Machine-learning estimates for known or invented materials (not calculations):

| crystal | space group | case | method | remark | result |
|---|---|---|---|---|---|
| hexagonal TeS4 | P6122 | - | ML-r2SCAN | - | r2SCAN electronic dielectric constant 6.86 |
| cubic NdTe(100) deposited on tetragonal XeIF7(001), lattice match 2 | - | - | ML-r2SCAN+rVV10 with HSE06 band edges | this method failed a lab check; 4f levels left out | Schottky barrier to the conduction band 1.05 eV |
| triclinic rubidium copper silver selenide Rb4Cu5Ag2Se7(1-10) slab | P1 | - | ML-r2SCAN | - | surface energy σ 0.22 J m-2 |
| orthorhombic Bi2SiO5 | Cmc21 | N-for-O substitution (N_{O}), in the growth limit that most favours this defect | ML-r2SCAN with HSE06 band edges | further charges may be stable | defect formation energy at mid-gap 2.92 eV |
| tetragonal MnIr(112) deposited on cubic LiI(110), lattice match 3 | - | - | ML-r2SCAN+rVV10 with HSE06 band edges | this method failed a lab check | Schottky barrier to the conduction band 2.69 eV |
| trigonal yttrium scandium nitride YSc2N3 | P-3m1 | - | ML-GW (G₀W₀@r2SCAN) | - | predicted bandgap 1.00 eV |
| LuSb2O4Cl | P4/mmm | - | ML-r2SCAN, quasi-harmonic to first order | - | r2SCAN-calculated average linear thermal expansivity at T = 300 K 12.2 ×10⁻⁶ K⁻¹ |
| orthorhombic rubidium lithium sulfide RbLi5S3(601) slab | Pmma | - | ML-r2SCAN | - | ionization potential 4.18 eV |